Estimated by a model fitted to DFT

Calculations on Mn occupying one Zr site next to one Ga atom in place of a host Zr atom in monoclinic ZrO2 with ML-HSE06 yield a binding energy of the complex formed via Ga_Zr(-1) + Mn_Zr(0) → Ga_Zr–Mn_Zr(-1) of 0.19 eV.

With surrogate HSE06, we obtain for the Nb-on-Y substitution and the V_Y defect side by side in bixbyite Y2O3 a binding energy (positive if they attract) (Nb_Y(+2) + v_Y(-3) → Nb_Y–v_Y(-1)) of 2.05 eV.

With surrogate HSE06, we obtain for the Si vacancy directly beside Sc occupying one Hf site in hafnon (HfSiO4) a defect-pair binding energy for Sc_Hf(+1) + v_Si(0) → Sc_Hf–v_Si(+1) of 1.13 eV.

Calculations on the complex formed by vanadium on a lattice site and the Li interstitial in diamond (carbon) with ML-predicted HSE06 yield a pairing energy (positive means attraction) for Fermi energy at the conduction band edge of 2.04 eV.

Calculations on Mg in place of one Si atom next to an extra, interstitial O atom in α-quartz SiO2 with ML-estimated HSE06 yield a binding energy (positive if they attract) (Mg_Si(-2) + O_i(-2) → Mg_Si–O_i(-4)) of -2.44 eV.

Calculations on a cobalt interstitial beside a magnesium atom occupying a gallium site in zinc-blende GaAs with ML-HSE06 yield a binding energy associated with Mg_Ga(-1) + Co_i(+1) → Mg_Ga–Co_i(0) of 0.47 eV.

Calculations on the Zr interstitial and La substituting for Zr on neighbouring sites in Hf0.5Zr0.5O2 in hafnia's polar orthorhombic form, with Hf and Zr in alternate (001) planes with surrogate HSE06 yield a binding energy of the +3 complex of 1.09 eV.

Calculations on the first-neighbour pair formed by Ag at a site normally held by Si and one Ga atom in place of a host Si atom in diamond cubic Si with ML-predicted HSE06 yield a reaction energy gain for Ag_Si(0) + Ga_Si(-1) → Ag_Si–Ga_Si(-1) of 0.67 eV.

Calculations on I substituting for O and one O atom in an interstitial position on neighbouring sites in antiferrodistortive SrTiO3 with ML-HSE06 yield a fixed-charge binding energy (q = +3) of 0.28 eV.

With surrogate HSE06, we obtain for Sb at a site normally held by Al and P at a site normally held by O on neighbouring sites in theta-Al2O3 a binding energy (positive if they attract) (P_O(+2) + Sb_Al(+2) → P_O–Sb_Al(+4)) of -1.1 eV.

Calculations on the Ba_Hf-Sr_Hf pair in monoclinic HfO2 with estimated HSE06 yield an energy gain upon Ba_Hf(-2) + Sr_Hf(-2) → Ba_Hf–Sr_Hf(-4) of -0.38 eV.

Calculations on As incorporated on the C sublattice adjacent to vanadium in an interstitial position in 3C-silicon carbide with ML-estimated hybrid DFT (HSE06) yield a binding energy (positive if they attract) (As_C(+1) + vanadium_i(+3) → As_C–vanadium_i(+4)) of -1.11 eV.

With ML-predicted HSE06, we obtain for a complex of an interstitial Li atom and the Co_i defect at nearest-neighbour separation in β-Ga2O3 a reaction energy gain for Co_i(+2) + Li_i(+1) → Co_i–Li_i(+3) of -0.68 eV.

Calculations on a nearest-neighbor pair of Sn at a Ga site and Cl on the N site in hexagonal GaN with ML-estimated HSE06 yield a binding energy of the +3 complex of -1.42 eV.

Calculations on Li on Ga's site next to Zr on In's site in CuAu-I ordered InGaAs2 (an ordered alloy) with surrogate HSE06 yield a binding energy (Fermi level at the conduction band's bottom) of 0.58 eV.

With ML-estimated HSE06, we obtain for magnesium at a germanium site paired with sulfur in place of one germanium atom in diamond-cubic Ge [Fd-3m] a binding energy associated with Mg_Ge(-2) + S_Ge(+2) → Mg_Ge–S_Ge(0) of 1.97 eV.

With surrogate HSE06, we obtain for the F interstitial adjacent to a single Ti atom replacing Ca in CaF2 [Fm-3m] an energy released by the reaction Ti_Ca(0) + F_i(-1) → Ti_Ca–F_i(-1) of 0.36 eV.

Calculations on an arsenic atom occupying a boron site paired with a Ti_B substitution in h-BN [P63/mmc] with ML-HSE06 yield a fixed-charge binding energy for As_B(0) + Ti_B(0) → As_B–Ti_B(0) of 0.76 eV.

Calculations on a complex of Hf on the Zn site and Re at a Ga site in InGaZnO4 [P2/m] (an ordered alloy) with ML-HSE06 yield a binding energy of the complex formed via Hf_Zn(+2) + Re_Ga(+3) → Hf_Zn–Re_Ga(+5) of -1.6 eV.

Calculations on Zr at a Ge site next to a Mn interstitial in rutile GeO2 with ML-HSE06 yield a binding energy with the Fermi level at mid-gap of 0.24 eV.

Calculations on Mg on Sn's site next to interstitial Na in rutile SnO2 with estimated HSE06 yield a binding energy of the +1 complex of 0.53 eV.

With ML-estimated HSE06, we obtain for an interstitial Cr atom next to a single P atom replacing O in cubic Sc2O3 a binding energy for P_O(-1) + Cr_i(-1) → P_O–Cr_i(-2) of 0.44 eV.

Calculations on Ag on Si's site next to interstitial C in β-Si3N4 with ML-HSE06 yield a pair binding energy at total charge -1 of 2.91 eV.

Calculations on the P_N-Si_Al complex in wurtzite AlN with ML-HSE06 yield a binding energy associated with P_N(0) + Si_Al(+1) → P_N–Si_Al(+1) of 0.32 eV.

Calculations on one Si atom in place of a host Mo atom in the first coordination shell of C at a site normally held by S in 2H-MoS2 with ML-predicted HSE06 yield an association energy for C_S(0) + Si_Mo(-1) → C_S–Si_Mo(-1) of 0.81 eV.

Calculations on boron at a silicon site next to substitutional gallium on the silicon sublattice in Si2N2O [Cmc21] with ML-estimated HSE06 yield an energy released by the reaction B_Si(-1) + Ga_Si(-1) → B_Si–Ga_Si(-2) of -0.62 eV.

Calculations on the nearest-neighbour configuration of a single Ge vacancy and the Be interstitial in zinc-blende SiGe [F-43m] (an ordered alloy) with ML-predicted HSE06 yield a neutral-state association energy of 2.31 eV.

Calculations on the Li_W-Re_W pair in bulk 2H-WSe2 with surrogate HSE06 yield a binding energy (positive if they attract) (Fermi level at the valence band's top) of 0.42 eV.

Calculations on the first-neighbour pair formed by S occupying one O site and N on the O sublattice in bixbyite In2O3 [Ia-3] with ML-HSE06 yield a stabilization energy of the pair in N_O(+1) + S_O(+2) → N_O–S_O(+3) of 1.53 eV.